A fitted model's guesses for known or invented materials (not calculations)

monolayer SnS/W(110) by ML-r²SCAN+rVV10 => work of separation without relaxation 3.77 J m⁻²
monolayer GaS on AuIn2(111) by ML-r²SCAN+rVV10 => work of separation without relaxation 0.28 J m⁻²
monolayer InSe on TiN(110) by ML-r²SCAN+rVV10 => work of separation without relaxation 2.42 J m⁻²
monolayer WSSe (S side down) on Ag(110) by ML-r²SCAN+rVV10 => work of separation without relaxation 0.73 J m⁻²
monolayer MoSi₂N₄/TaC(100) by ML-r²SCAN+rVV10 => work of separation without relaxation 0.48 J m⁻²
monolayer MoSi2N4 on CoSi2(110) by ML-r²SCAN+rVV10 => work of separation without relaxation 0.34 J m⁻²
monolayer GaS/ZrC(100) by ML-r²SCAN+rVV10 => work of separation without relaxation 0.50 J m⁻²
monolayer MoTe2 on Ag(111) by ML-r²SCAN+rVV10 => work of separation without relaxation 0.78 J m⁻²
monolayer antimonene/Ru(112̄0) by ML-r²SCAN+rVV10 => work of separation without relaxation 4.67 J m⁻²
monolayer ZrNCl/Ir(111) by ML-r²SCAN+rVV10 => work of separation without relaxation 0.38 J m⁻²
monolayer MoSe₂/ZrSiS by ML-r²SCAN+rVV10 => work of separation without relaxation 0.30 J m⁻²
monolayer TiS3 on Rh(111) by ML-r²SCAN+rVV10 => work of separation without relaxation 2.44 J m⁻²